Rough figures, taken from calculations and perturbed at random

monoclinic Ga2O3, Cl-for-O substitution complexed with a Li-for-Ga substitution by approximate HSE06 => E_bind (Cl_{O}⁺ + Li_{Ga}²⁻ -> (Cl_{O}-Li_{Ga})⁻, energy released on pairing) 1.65 eV
GaN, gallium–nitrogen divacancy by approximate HSE06 => E(+/0) - E_VBM 0.85 eV
C in Fd-3m, B on C's site next to Mg on C's site by approximate HSE06 => E_bind (EF at the CBM, energy released on pairing) -3.44 eV
monoclinic HfO2 in No. 14, Ca-for-Hf substitution complexed with interstitial Cu by approximate HSE06 => E(2+/+) - E_VBM 0.54 eV
Y3Al5O12 in No. 230, interstitial Hf (Hf_{i}) diffusion, garnet, charge state +2 by approximate r2SCAN => barrier to long-range migration in three dimensions 2.7 eV
GaAs, N-for-As substitution complexed with a Si-for-Ga substitution by approximate HSE06 => E_bind (neutral defects, energy released on pairing) 0.19 eV
Si, Bi on a lattice site complexed with Te on a lattice site by approximate HSE06 => E_bind (Bi_{Si}⁰ + Te_{Si}⁰ -> (Bi_{Si}-Te_{Si})⁰, energy released on pairing) 0.98 eV
SiC in No. 186, interstitial Pt (Pt_{i}) diffusion, 4H, charge state 0 by approximate HSE06 => migration barrier within the (0 0 1) plane 0.29 eV